Rough figures, taken from calculations and perturbed at random

wurtzite AlN, Cl(i) in the -1 charge state / approximate HSE06 (remark: r2SCAN's barrier changed by +0.32 eV from the smaller supercell to the larger, so it may not be converged in the cell's size) / migration barrier (within the (0 0 1) plane): 1.57 eV
monoclinic HfO2, Y_Hf-H_i complex / approximate HSE06 / position of the +1/0 level above the VBM: 0.06 eV
β-Ga2O3 (C2/m), one N atom in place of a host O atom paired with substitutional Cl on the O site at nearest-neighbour distance / approximate HSE06 (remark: Cl_O–N_O(+4) may not be converged) / transition level for +4/+2 relative to the VBM: 0.59 eV
2H-MoS2, Nb on Mo's site next to O on S's site / approximate HSE06 / neutral-state association energy: 0.05 eV